Task: estimate the ML-r²SCAN result for O$_{2}$TeY$_{2}$ (No. 139).
Answer: static dielectric constant κ 23.6

Q: What does ML-r2SCAN+rVV10 give for Ba3In2Te2Se4 (R-3m)?
A: The bulk modulus B$_{0}$ is 28.9 GPa.

Q: What does ML-DD-RSH-CAM give for a silicon vacancy ($\mathrm{V_{Si}}$) in Cl$_{3}$Si (No. 74) (remark: further charges may be stable)?
A: The ε(0/-1) − E$_{v}$ is 3.99 eV.

Q: What does ML-r²SCAN give for Sb in Ru at 550 K?
A: The intergranular segregation free energy is -0.78 eV.

Q: What does an ML model of a dielectric-dependent hybrid+SOC give for β-Al0.75Ga1.25O3/β-Al1.25Ga0.75O3 on β-Al0.5Ga1.5O3(−201) (remark: this method failed a lab check)?
A: The barrier height for holes going from β-Al$_{0.75}$Ga$_{1.25}$O$_{3}$ to β-Al$_{1.25}$Ga$_{0.75}$O$_{3}$ is 0.17 eV.

Q: What does ML-r2SCAN+rVV10 give for STe$_{5}$Y$_{4}$ (No. 8) (calculated at 300 K)?
A: The phonon thermal conductivity of the isotopically pure crystal is 1.55 W/(m K).

Task: estimate the ML-r2SCAN+rVV10 with HSE06 band edges result for a Ru(11$\bar{2}$0) contact to single-layer GeS (remark: this method failed a lab check).
Answer: n-type Schottky barrier 0.91 eV

Task: estimate the ML-HSE result for CrCsTe$_{2}$ (No. 160).
Answer: predicted electronic band gap 0.96 eV